Estimates from a network trained on simulations for possibly hypothetical materials (not simulated directly)

With ML-r²SCAN, we obtain for tetragonal Ag₂Ir₃PtGe₄ (P4̄m2, #115) an ε2^inter(0.5 eV) of 42.5.
Calculations on orthorhombic PdSc₆Se₃O₂ (Cmce, #64) with ML-r²SCAN yield an ε2^inter(0.5 eV) of 44.2.